According to ML-r2SCAN+rVV10 with HSE06 band edges, VB (010) (Cmcm) on top of Cu3TaTe4 (110) (P-43m) (remark: this method failed a lab check) has a φ_Bp of 0.87 eV.
According to ML-r2SCAN, tetragonal Sr6Al12Ge10Pd3Au [#105] has a mean atomic volume of 21.1 Å³/atom.
At the ML-r2SCAN level, TaOsTi [Pmma] shows an E of 297 GPa.
At the ML-r2SCAN level, hexagonal Sn3AuNa2 [#194] shows an absorptive part of the interband relative permittivity at 1.5 eV of 22.0.
At the ML-r2SCAN level, monoclinic PdSr4Ba2 [#10] shows a solar energy absorption of an opaque layer of 40.6 %.
According to ML-r2SCAN+rVV10, Os3PtI6Br2Cl8 [Cmmm] has a VB1–VB2 splitting of 0.032 eV.
At the ML-r2SCAN+rVV10 level, rhombohedral Ba8P3NCl4 [#166] shows a VB1–VB2 splitting of 0.001 eV.
At the ML-r2SCAN level, orthorhombic MoIrB3 [#63] shows a cohesive energy of the solid of 6.57 eV/atom.